Q: What does ML-r2SCAN+rVV10 give for LiHf2AlTe2 in P-3m1, no. 164?
A: The formation enthalpy is -0.65 eV atom⁻¹.

Q: What does ML-DFT-r2SCAN give for Zr3Co2Rh in Im-3, no. 204?
A: The formation enthalpy is -0.44 eV atom⁻¹.